Machine-learning estimates, not calculations

We ran ML-predicted r2SCAN+rVV10 on a P6/mmm BaAg5 (10-10)/I4_122 CdAs2 (110) junction (remark: this method failed a lab check: work of separation) and found that its ideal work of separation is 1.42 J m⁻². We ran ML-predicted r2SCAN+rVV10 on Pnma IrGe(011) on Fm-3m Rh(100) and found that its ideal work of separation is 3.64 J m⁻². When Pnnm CuSe2(001) on Cmcm YGe(001) is calculated with ML-predicted r2SCAN+rVV10, the ideal work of separation is 2.21 J m⁻². We ran ML-predicted r2SCAN+rVV10 on a Pm-3m PdCu3 (100)/R-3m Bi2Se3 (0001) junction (remark: this method failed a lab check: work of separation) and found that its ideal work of separation is 1.21 J m⁻². When P213 RhSi(111) on P-6m2 MoP(0001) is calculated with ML-predicted r2SCAN+rVV10, the ideal work of separation is 4.95 J m⁻². When an Im-3m K (100)/Pm-3m HoHg (100) junction is calculated with ML-predicted r2SCAN+rVV10, the ideal work of separation is 0.99 J m⁻². When a Fm-3m Ag (110)/Fddd TiGe2 (010) junction is calculated with ML-predicted r2SCAN+rVV10, the ideal work of separation is 1.69 J m⁻². We ran ML-predicted r2SCAN+rVV10 on Pm-3m ThRh3(100) on Pm-3m NiAl(110) and found that its ideal work of separation is 4.29 J m⁻².